Surrogate-model predictions for known or invented materials.

With ML-r²SCAN+rVV10 with HSE06 band edges, we obtain for Si on the Cd site in ordered Mg0.4Cd0.2Zn0.4Te (P63/m, hexagonal) (remark: further charges may be stable) a donor ionization energy (0/+) of 1.4 eV. With ML-HSE06, we obtain for antisite O on the N sublattice in MgAlON (Pmc21, orthorhombic) (remark: further charges may be stable) a donor ionization energy (0/+) of 0.1 eV. Calculations on In on Cd's site in Cd4BeSe5 (I-4) with ML-r²SCAN+rVV10 with HSE06 band edges (remark: further charges may be stable) yield a donor ionization energy (0/+) of 0.0 eV. With ML-HSE06, we obtain for Al vacancy in AlTaO4 (C2/c) (remark: further charges may be stable) a donor ionization energy (0/+) of 4.3 eV. With ML-HSE06, we obtain for K vacancy in Rb3KGa4O8 (P212121) (remark: further charges may be stable) a donor ionization energy (0/+) of 4.2 eV. Calculations on Sn on the In site in zinc indium gallium oxide (Zn3InGaO6) (R3m, rhombohedral) with ML-HSE06 (remark: further charges may be stable) yield a donor ionization energy (0/+) of 0.0 eV. With ML-DD-RSH-CAM, we obtain for a N-site vacancy in LiSi2N3 (Imm2, orthorhombic) (remark: further charges may be stable) a donor ionization energy (0/+) of 2.0 eV. Calculations on an Ag self-interstitial in AgCdPO4 (P21/c, monoclinic) with ML-r²SCAN with HSE06 band edges (remark: further charges may be stable) yield a donor ionization energy (0/+) of 0.3 eV. Calculations on Si on Ga's site in Ba2GaPO6 (Fm-3m) with ML-DD-RSH-CAM (remark: further charges may be stable) yield a donor ionization energy (0/+) of 0.3 eV. With ML-DD-RSH-CAM, we obtain for F on the O site in HfO2 (hafnium(IV) oxide) (Pnma, orthorhombic) (remark: further charges may be stable) a donor ionization energy (0/+) of 0.2 eV. With ML-DD-RSH-CAM, we obtain for Br on Te's site in MgCd2ZnTe4 (I-4) (remark: further charges may be stable) a donor ionization energy (0/+) of 0.1 eV. With ML-r²SCAN+rVV10 with HSE06 band edges, we obtain for Tm on the Cd site in mercury cadmium sulfide (HgCd2S3) (Cc, monoclinic) (remark: further charges may be stable; 4f levels left out) a donor ionization energy (0/+) of 0.0 eV.